Estimates for ideal, clean interfaces

surrogate r²SCAN+rVV10 predicts that PbF4(001) grown on Ba2BiSbO6(01-12) has a work per unit area to separate the interface into two free surfaces of 0.89 J/m2. surrogate r²SCAN+rVV10 gives Ti3O(0001) grown on Au(110) a work per unit area to separate the interface into two free surfaces of 4.12 J/m2.